Properties predicted by machine learning for possibly hypothetical materials (not calculations):

monoclinic Zn4CaAs2 (#12) was studied in ML-r²SCAN, where its width of the photon-energy range with hyperbolic dispersion equals 0.00 eV.

Within ML-r²SCAN, RhAg6Au (P4/mmm) is found to have a width of the photon-energy range with hyperbolic dispersion of 0.00 eV.

monoclinic Ru2Ca2B2C (#12) was studied in ML-r²SCAN, where its width of the photon-energy range with hyperbolic dispersion equals 0.00 eV.

Within ML-r²SCAN, Li2Co5B4 (Fmmm) is found to have a width of the photon-energy range with hyperbolic dispersion of 0.00 eV.